Estimates, from a fitted model

# ML-estimated energy gap [eV]
Bi2S0.54Se2.46: 0.39
Cs3Er1.3Sb0.7Cl9: 3.96
HgTm2Al2S7: 2.77
Ni0.25Fe0.75CuS2: 0.43
KSbO2 (space group P2_1/c, no. 14): 2.96
NdRb2O5: 3.94
BSe: 2.78
Y2HgP2: 0.72
ZrCuS4O: 1.48
CdH3O4S2N3: 4.97
VLi2I3O11: 2.56
Sr3Gd2(PS4)4: 3.26
Ba2Mn0.6Ge0.4WO6: 2.43
Sc3NO3: 3.22
Hg0.03Cd0.97I (space group I4/mmm, no. 139): 2.41
InSiAgSe4: 2.17